# A fitted model's guesses for known or invented materials (not first-principles results)

ML-r2SCAN+rVV10 predicts that Sr2TeSe (R3m) has a directionally averaged lattice thermal conductivity κ_l at 300 K for a monoisotopic composition (Peierls–Boltzmann equation, r2SCAN) of 3.06 W m⁻¹ K⁻¹.
ML-r2SCAN+rVV10 gives CaMgTiO4 (Pnma) (temperature: 300) a directionally averaged lattice thermal conductivity κ_l at 300 K for a monoisotopic composition (Peierls–Boltzmann equation, r2SCAN) of 6.3 W m⁻¹ K⁻¹.
ML-r2SCAN+rVV10 gives MoW3Se3S8 (#2) (at 300 K) an isotopically pure lattice thermal conductivity of 41 W m⁻¹ K⁻¹.
ML-r2SCAN predicts that La2Mg3Sc2Ga3N9 (#8) (temperature: 300) has a directionally averaged lattice thermal conductivity κ_l at 300 K for a monoisotopic composition (Peierls–Boltzmann equation, r2SCAN) of 5.4 W m⁻¹ K⁻¹.
ML-r2SCAN+rVV10 predicts that ordered Zn0.8Hg0.2Te0.7Se0.3 (#176) (at 300 K) has an isotopically pure lattice thermal conductivity of 1.49 W m⁻¹ K⁻¹.
ML-r2SCAN+rVV10 predicts that Ge5Pd6Ru4O30 (#31) (at 300 K) has an isotopically pure lattice thermal conductivity of 21.4 W m⁻¹ K⁻¹.
ML-r2SCAN+rVV10 predicts that Ge3Te3SeS2 (#34) has a directionally averaged lattice thermal conductivity κ_l at 300 K for a monoisotopic composition (Peierls–Boltzmann equation, r2SCAN) of 1.64 W m⁻¹ K⁻¹.
ML-r2SCAN gives SrCdPF (#129) (at 300 K) an isotopically pure lattice thermal conductivity of 3.7 W m⁻¹ K⁻¹.
ML-r2SCAN gives langbeinite-type Cs2Mg2W3O12 (at 300 K) an isotopically pure lattice thermal conductivity of 0.81 W m⁻¹ K⁻¹.
ML-r2SCAN predicts that Ba2YMnS5 (#36) (temperature: 300) has a directionally averaged lattice thermal conductivity κ_l at 300 K for a monoisotopic composition (Peierls–Boltzmann equation, r2SCAN) of 1.53 W m⁻¹ K⁻¹.
ML-r2SCAN gives Lu2Se2S (#166) (temperature: 300) a directionally averaged lattice thermal conductivity κ_l at 300 K for a monoisotopic composition (Peierls–Boltzmann equation, r2SCAN) of 5.5 W m⁻¹ K⁻¹.
ML-r2SCAN+U gives Sr5V5Si3Sn2O25 (Pc) (at 300 K) an isotopically pure lattice thermal conductivity of 1.77 W m⁻¹ K⁻¹.
ML-r2SCAN gives magnesium selenide (MgSe) (#216) (temperature: 300) a directionally averaged lattice thermal conductivity κ_l at 300 K for a monoisotopic composition (Peierls–Boltzmann equation, r2SCAN) of 30.9 W m⁻¹ K⁻¹.
ML-r2SCAN+rVV10 gives Be5Sb2Te4 (C2221) (at 300 K) an isotopically pure lattice thermal conductivity of 31.8 W m⁻¹ K⁻¹.
ML-r2SCAN+U predicts that Ca2MnF6 (#162) (at 300 K) has an isotopically pure lattice thermal conductivity of 3.8 W m⁻¹ K⁻¹.
ML-r2SCAN+rVV10 predicts that Sc3Pt2AuSiSb2 (#44) has a directionally averaged lattice thermal conductivity κ_l at 300 K for a monoisotopic composition (Peierls–Boltzmann equation, r2SCAN) of 6.3 W m⁻¹ K⁻¹.
ML-r2SCAN gives Mg3SnTe4 (#121) (temperature: 300) a directionally averaged lattice thermal conductivity κ_l at 300 K for a monoisotopic composition (Peierls–Boltzmann equation, r2SCAN) of 2.71 W m⁻¹ K⁻¹.
ML-r2SCAN predicts that CsAs3O8 (#147) has a directionally averaged lattice thermal conductivity κ_l at 300 K for a monoisotopic composition (Peierls–Boltzmann equation, r2SCAN) of 2.59 W m⁻¹ K⁻¹.
ML-r2SCAN gives NaAuHfO3 (Cm) (at 300 K) an isotopically pure lattice thermal conductivity of 6.0 W m⁻¹ K⁻¹.
ML-r2SCAN gives RaV10TeO16 (#63) (at 300 K) an isotopically pure lattice thermal conductivity of 6.4 W m⁻¹ K⁻¹.
ML-r2SCAN gives AgAlSiS4 (I-4) (at 300 K) an isotopically pure lattice thermal conductivity of 2.56 W m⁻¹ K⁻¹.
ML-r2SCAN+rVV10 predicts that Au2BiSbS4 (P1) (at 300 K) has an isotopically pure lattice thermal conductivity of 0.68 W m⁻¹ K⁻¹.
ML-r2SCAN+rVV10 predicts that Nb2S9 (#2) has a directionally averaged lattice thermal conductivity κ_l at 300 K for a monoisotopic composition (Peierls–Boltzmann equation, r2SCAN) of 2.61 W m⁻¹ K⁻¹.
ML-r2SCAN predicts that Ac(OH)S (#156) (at 300 K) has an isotopically pure lattice thermal conductivity of 6.4 W m⁻¹ K⁻¹.